Surrogate-model predictions

ML-estimated r2SCAN+rVV10 run on tetragonal Ta3B2 (100)/zircon-type zirconium silicate (100) stack (remark: this method failed a lab check: work of separation) finished: work of interfacial separation = 2.11 J m-2
ML-estimated r2SCAN+rVV10 run on hexagonal dihafnium sulfide (0001)/monoclinic nickel phosphorus trisulfide (001) stack (remark: this method failed a lab check: work of separation) finished: work of interfacial separation = 4.05 J m-2
ML-estimated r2SCAN+rVV10 run on tetragonal niobium arsenide (103)/tetragonal VNi3 (001) stack finished: work of interfacial separation = 3.63 J m-2
ML-estimated r2SCAN+rVV10 run on ilmenite-type calcium stannate (01-12)/cubic magnesium aluminate (100) stack finished: work of interfacial separation = 2.49 J m-2
ML-estimated r2SCAN+rVV10 run on L21 Co2MnAl (100)/orthorhombic yttrium monosilicide (001) stack finished: work of interfacial separation = 2.97 J m-2
ML-estimated r2SCAN+rVV10 run on fcc silver (110)/rhombohedral chromium triiodide (0001) stack (remark: this method failed a lab check: work of separation) finished: work of interfacial separation = 0.6 J m-2
ML-estimated r2SCAN+rVV10 run on fcc palladium (100)/cubic V3Sb (110) stack finished: work of interfacial separation = 5.35 J m-2
ML-estimated r2SCAN+rVV10 run on chalcopyrite CuBS2 (110)/tetragonal boron arsenate (100) stack finished: work of interfacial separation = 0.32 J m-2
ML-estimated r2SCAN+rVV10 run on L21 Co2FeAl (100)/cubic LuPd (110) stack finished: work of interfacial separation = 3.28 J m-2
ML-estimated r2SCAN+rVV10 run on orthorhombic SRO (100)/cubic scandium fluoride (110) stack (remark: this method failed a lab check: work of separation) finished: work of interfacial separation = 2.06 J m-2
ML-estimated r2SCAN+rVV10 run on tetragonal tantalum phosphide (001)/hexagonal copper(II) sulfide (0001) stack finished: work of interfacial separation = 3.68 J m-2
ML-estimated r2SCAN+rVV10 run on tetragonal lanthanum copper oxysulfide (102)/tetragonal barium titanate (100) stack finished: work of interfacial separation = 1.58 J m-2